# Approximate values from a learned model for real and hypothetical materials (not calculations)

| formula | symmetry | case | functional | remark | result |
|---|---|---|---|---|---|
| Nb₃TaNa₄O₁₂ | I4̄3m, #217 | antisite Na on the Nb sublattice (NaNb), in the growth that favours it most | ML-r2SCAN with HSE06 band edges | further charges may be stable | formation energy with Fermi level in mid gap 3.25 eV |
| a-Zn₀.₇₃Ga₀.₂Sn₀.₀₇O₁.₁₇ | - | - | ML-r2SCAN+rVV10 | a learned potential made the glass | formation energy -1.67 eV/atom |
| AgMg(110) in contact with δ-MoN-type MoN(0001) | - | - | ML-r2SCAN+rVV10 | this method failed a lab check | work of separation 2.41 J/m² |
| F4̄3m GaAs(110) covered by P6/mmm HfB₂(112̄0) | - | - | ML-r2SCAN+rVV10 with HSE06 band edges | this method failed a lab check | electron barrier 0.55 eV |
| crystalline Tc3Ti on amorphous Al2O3 | - | - | ML-r²SCAN | a learned potential made the glass | unrelaxed work of separation 2.72 J/m² |
| V₂RbCs₃O₇ | P2/c, #13 | vanadium interstitial | ML-HSE06 | further charges may be stable | transition level above valence band (+1/0) 3.62 eV |
| NaIn5Te8 | P-42m | (001) surface | ML-r2SCAN+rVV10 | - | ionization energy 4.20 eV |
| MnCrVTi | P4mm, #99 | - | ML-r²SCAN | - | shear modulus 57 GPa |
| HfSe₃ | P2₁/m, #11 | H interstitial (Hᵢ) | ML-HSE06 | further charges may be stable | transition level above valence band (+1/0) 0.67 eV |
| Pnnm RuSb2(110) on Pmc21 InGaN2(100) [wurtzite (11-20)] | - | - | ML-r2SCAN+rVV10 | this method failed a lab check | work of separation 1.33 J/m² |
| InRuNi₂B | P4/mmm, #123 | - | ML-r²SCAN | - | plasma frequency 1.97 eV |
| a-Ta₀.₄₃La₀.₂₉Si₀.₂₈O₂.₀₇ | - | - | ML-r2SCAN+rVV10 | a learned potential made the glass | formation energy -3.25 eV/atom |
| Ga4Te3SF4 | Pm | - | ML-r2SCAN+rVV10 | - | bulk modulus 30.1 GPa |
| Ca3Zn8Si15O41 | P-1 | - | ML-r²SCAN | - | predicted band gap 4.35 eV |
| NaHg2O2Cl | I212121 | - | ML-r²SCAN | - | shear modulus 10.1 GPa |
| monolayer h-BN on Ti(11-20) | - | - | ML-r2SCAN+rVV10 with HSE06 band edges | this method failed a lab check | electron barrier 1.56 eV |
| FeV₂F₅ | Immm, #71 | - | ML-HSE06 | - | electronic permittivity 2.74 |
| a-Se₀.₅₆As₀.₁₉Ge₀.₁Sb₀.₀₉S₀.₀₆ | - | - | an ML model of a learned potential | - | density 4.25 g/cm³ |
| CaZrGeO5 | P-1 | Li on Ca's site | ML-r2SCAN with HSE06 band edges | further charges may be stable | transition level above valence band (0/-1) 1.48 eV |
| BiTlPt₂ | P6̄m2, #187 | - | ML-r²SCAN | - | predicted band gap 0.00 eV |
| Pt₃Zr₃Hf₂ | P6₃/mcm, #193 | - | ML-r²SCAN | - | plasma frequency 2.73 eV |
| FeAlMnZrSb₂ | P4̄2m, #111 | - | ML-r2SCAN, from the Fermi surface | - | mean plasma frequency 2.32 eV |
| GeTe | Pnma, #62 | antisite Ge on the Te sublattice (GeTe) | ML-HSE06 | further charges may be stable | transition level above valence band (0/-1) 0.15 eV |
| FeTi8Se16 | P-3m1 | - | ML-r2SCAN+rVV10 | - | shear modulus 30.8 GPa |
| a-P₀.₄₁Ta₀.₃B₀.₂₉O₂.₂₁ | - | - | ML-r2SCAN with HSE06's shift | a learned potential made the glass; this method failed a lab check | predicted Tauc gap 4.95 eV |
| ordered Hf₀.₇₅Ti₀.₂₅Pt (100) surface | Pmm2, #25 | - | ML-r²SCAN | - | work function 4.16 eV |
| Rb₃B₆O₁₀Cl | R3m, #160 | - | ML-r²SCAN | - | static permittivity 5.54 |
| a-Si₀.₆₁Ta₀.₂₈Sc₀.₁₁O₂.₀₈ | - | - | an ML model of a learned potential | - | density 3.73 g/cm³ |
| Zn8ZrSn15O40 | Cm | - | ML-r²SCAN | - | hole mass 3.5 m_e |
| NpGe2O6 | R3m | - | ML-r²SCAN | - | mean electron mass 6.4 m_e |
| RuSrO₃ | R3m, #160 | - | ML-r²SCAN | - | electronic permittivity by r2SCAN 12.7 |
| HgₓCd₁₋ₓTe (x = 0.6875)/CdₓMg₁₋ₓTe (x = 0.9375) interface (substrate: CdTe(001)) | - | - | ML-HSE06 + SOC | this method failed a lab check | electron barrier from the first layer into the second 0.88 eV |